Machine-learning estimates, not calculations

monoclinic HfO2 (space group P21/c), Sc on Hf's site next to interstitial Cr by ML-HSE06 (remark: shallow levels aren't counted) -> transition level above valence band (+1/0) 3.11 eV